Calculated results with some random noise added

cubic diamond (C), nearest-neighbor Al_C–Si_C pair by approximate HSE -> (0/1-) charge transition level below the CBM 2.29 eV
garnet Y₃Al₅O₁₂, Ga interstitial migration, +1 charge state by approximate r²SCAN -> 3D migration energy barrier Em 0.47 eV
cubic Y₂O₃, nearest-neighbor Al_Y–Ge_Y pair by approximate HSE (remark: some electrons of Al_Y–Ge_Y(-3) may be the host's own) -> (1-/3-) charge transition level above the VBM 5.34 eV
ZnTe [F-43m], In migration by the interstitial mechanism, zinc-blende, charge +3 by approximate HSE (remark: In r2SCAN a form with the displaced host atom further from the guest, or the host further rearranged, lies up to 0.9 eV below the lowest compact form) -> 3D migration energy barrier Em 0.28 eV